Calculated results with some random noise added

At the approximate r2SCAN level, mobile interstitial Na carrying total charge +1 in anatase TiO2 shows a migration barrier (in all three dimensions) of 1.03 eV.
At the approximate HSE06 level, the +2 state of N-site S with an adjacent N vacancy in BN (zinc-blende) shows a hopping barrier for long-range diffusion (in all three dimensions) of 7.31 eV.
According to approximate r2SCAN, Fe_int^+1 in zinc-blende ZnSe (unpaired electrons: 3) (remark: The search reached its limit of time before it had tried every likely hop, so a lower path is likelier than usual) has an energy barrier for diffusion (excluding formation) (in all three dimensions) of 0.26 eV.
At the approximate r2SCAN level, Sc on the Hf site paired with a Hf vacancy with charge -5 in HfO2 (polar orthorhombic) (remark: The guest and the vacancy have formal charges of one sign, so they may repel, and be kept together only by the definition; The r2SCAN search in 96 sites also met a path whose top is at only about 2.2 eV) shows a migration energy (along [0 0 1]) of 2.83 eV.
At the approximate r2SCAN level, Al-site Zr with an adjacent Al vacancy carrying total charge -2 in AlAs (zinc-blende) shows an activation energy for migration (in all three dimensions) of 1.9 eV.
According to approximate r2SCAN, S(O) diffusing via V(O), q = +2 in α-quartz SiO2 (remark: r2SCAN's barrier changed by +0.54 eV from the smaller supercell to the larger, so it may not be converged in the cell's size; The r2SCAN search in 72 sites also met a path whose top is at only about 2.7 eV; The lowest form's or the saddle's largest moves, in the smaller cell and then in HSE06, add up to over 0.8 Å, so HSE06's value is less sure) has a migration barrier (in all three dimensions) of 3.57 eV.
At the approximate HSE06 level, Ca_Ga bound to a nearest-neighbour Ga vacancy in charge state -4 in Ga2O3 (β-phase) (remark: The guest and the vacancy have formal charges of one sign, so they may repel, and be kept together only by the definition; In r2SCAN a form with the empty site further from the guest, or the host further rearranged, lies up to 0.5 eV below the lowest compact form; The r2SCAN search in 90 sites also met a path whose top is at only about 1.8 eV) shows a diffusion barrier (along [0 1 0]) of 1.79 eV.
According to approximate r2SCAN, the +2 state of W(i) in ZrO2 (monoclinic) has a migration energy (along [1 0 1]) of 2.92 eV.
According to approximate HSE06, the +1 state of the interstitial Sb atom in ZnS [F-43m] (zinc-blende) has a rate-limiting migration barrier (in all three dimensions) of 1.2 eV.
At the approximate r2SCAN level, N(Si) diffusing via V(Si) carrying total charge +1 in SiC [F-43m] (3C, unpaired electrons: 2) (remark: In r2SCAN a form with the empty site further from the guest, or the host further rearranged, lies up to 0.4 eV below the lowest compact form; In r2SCAN the search met a form with two or more host atoms on other elements' sites, 6.0 eV under the path's top; The r2SCAN search in 128 sites also met a path whose top is at only about 4.5 eV) shows a rate-limiting migration barrier (in all three dimensions) of 5.51 eV.
According to approximate r2SCAN, C_int carrying total charge +4 in GeO2 (rutile) has an energy barrier for diffusion (excluding formation) (along [0 0 1]) of 1.44 eV.
According to approximate r2SCAN, Ge on interstitial sites, q = +4 in Al2O3 (corundum) has an activation energy for migration (in all three dimensions) of 3.38 eV.
At the approximate r2SCAN level, interstitial Ar atoms in charge state 0 in GaN (wurtzite) shows a migration enthalpy (within the (0 0 1) plane) of 0.85 eV.
According to approximate r2SCAN, interstitial F diffusion in SiGe [F-43m] (ordered zinc-blende, charge +1) (remark: At the lowest form or the saddle a carrier is only weakly bound, and spreads over much of the supercell) has a migration energy (in all three dimensions) of 0.58 eV.
At the approximate r2SCAN level, interstitially diffusing K in the +1 charge state in Si2N2O (orthorhombic) shows a migration barrier (along [0 0 1]) of 1.21 eV.
At the approximate r2SCAN level, vacancy-mediated Zn diffusion in In2O3 [Ia-3] (bixbyite, on In's site, paired with a vacancy of In, charge -4) (remark: The guest and the vacancy have formal charges of one sign, so they may repel, and be kept together only by the definition) shows a hopping barrier for long-range diffusion (in all three dimensions) of 2.34 eV.
According to approximate r2SCAN, Sc_La with a neighbouring V_La, q = -3 in La2O3 (hexagonal) has a rate-limiting migration barrier (within the (0 0 1) plane) of 1.63 eV.
At the approximate HSE06 level, Fe atom at an interstitial site with charge 0 in MgO (rock-salt, unpaired electrons: 2) shows a migration enthalpy (in all three dimensions) of 0.49 eV.
According to approximate HSE06, the +1 state of Li interstitial in zinc-blende InP has a migration enthalpy (in all three dimensions) of 0.69 eV.
According to approximate HSE06, F_O + V_O complex carrying total charge +1 in Sc2O3 (bixbyite) (remark: At the highest saddle the closed shell isn't the lowest electronic state) has a migration barrier (in all three dimensions) of 2.53 eV.
According to approximate r2SCAN, the -3 state of In_Al bound to a nearest-neighbour Al vacancy in AlN [P63mc] (wurtzite) has a hopping barrier for long-range diffusion (within the (0 0 1) plane) of 2.1 eV.
According to approximate r2SCAN, Pd migration by the interstitial mechanism in GaAs [F-43m] (zinc-blende, charge 0) has a migration barrier (in all three dimensions) of 0.11 eV.
At the approximate r2SCAN level, W atom at an interstitial site with charge +6 in Y2O3 [Ia-3] (bixbyite) (remark: In r2SCAN a form with the displaced host atom further from the guest, or the host further rearranged, lies up to 0.9 eV below the lowest compact form) shows a diffusion barrier (in all three dimensions) of 2.14 eV.
At the approximate r2SCAN level, Zr_int in charge state +4 in InGaZnO4 [P2/m] (ordered crystalline) (remark: In r2SCAN a form with the displaced host atom further from the guest, or the host further rearranged, lies up to 0.9 eV below the lowest compact form) shows a kinetic barrier to long-range diffusion (along [0 1 0]) of 1.52 eV.